| Formula | Symmetry | System | Theory | Remark | Result |
|---|---|---|---|---|---|
| Bi (0001) on a cubic BN (110) substrate | - | - | ML-r2SCAN+rVV10 | this method failed a lab check | ideal work of separation 0.3 J m⁻² |
| Ni3Sb on Ge(111) | - | - | ML-r2SCAN | - | interfacial energy 0.3 J m⁻² |
| Hf3NbPd2 | P4/mmm | (110) surface | ML-r2SCAN | - | surface formation energy 1.8 J m⁻² |
| largely disordered ReFe gate on ZrO2 | - | - | ML-r2SCAN | a learned potential made the glass | unrelaxed interfacial separation energy per unit area 2.8 J m⁻² |
| rhombohedral indium aluminum antimonide (InAlSb2) | R3m, No. 160 | In monovacancy (VIn) | ML-r2SCAN+rVV10 with HSE06 band edges | further charges may be stable | (0/-) acceptor level above the valence band 0.1 eV |
| amorphous Si70B30 oxynitride with 5% N | - | - | ML-r2SCAN | a learned potential made the glass | static relative permittivity εr 3.8 |
| triclinic Ge4SeS3 | P-1, No. 2 | substitutional F on the S site (FS) | an ML model of the study of a defect (r2SCAN+rVV10, against HSE06's band edges) | further charges may be stable | defect formation energy for a midgap Fermi level, minimized over the allowed atomic chemical potentials 1.3 eV |
| melt-quenched amorphous Ge13Sb51Te36 | - | - | ML-r2SCAN with HSE06's shift | a learned potential made the glass; this method failed a lab check | estimated Tauc bandgap Eg 0.3 eV |